| Crystal | Method | Remark | Reversible work per unit area to separate the interface into two free surfaces [J m-2] |
|---|---|---|---|
| NiAl (110) deposited on BiOCl (001) | ML-r2SCAN+rVV10 | this method failed a lab check | 0.31 |
| Pt₃Sn (111) deposited on LaInO₃ (100) | ML-r2SCAN+rVV10 | this method failed a lab check | 1.47 |